Estimates for ideal, clean interfaces

Cd(0001)/HfO₂(111) (baddeleyite type) interface; ML-estimated r2SCAN+rVV10 (remark: this method failed a lab check: a work of adhesion's change between two substrates); interfacial cleavage energy: 0.48 J/m2
P42/mmc PtS(100) on R-3m RbLuS2(0001); ML-estimated r2SCAN+rVV10; work of separation (WoS): 0.67 J/m2